Estimates for ideal, clean interfaces

According to surrogate r2SCAN+rVV10, orthorhombic Pd<sub>2</sub>B(110) deposited on tetragonal Ba<sub>2</sub>ZnN<sub>2</sub>(101) (remark: this method failed a lab check: work of separation) has a separation work of 1.95 J/m². According to surrogate r2SCAN+rVV10, tetragonal CuMnAs(001) deposited on B1 HoS(100) has a separation work of 1.85 J/m².